Estimated by a model fitted to DFT

With ML-estimated HSE06, we obtain for a substitutional aluminum impurity at the silicon site adjacent to a substitutional hydrogen impurity at the carbon site in 4H-SiC a binding energy of the complex (Al_Si[−] + H_C[−] → (Al_Si-H_C)[2−], positive means attraction) of -0.13 eV.
With surrogate HSE06, we obtain for I on O's site next to S on O's site in monoclinic HfO2 in P21/c a binding energy of the complex (I_O[−] + S_O[0] → (I_O-S_O)[−], positive means attraction) of 0.85 eV.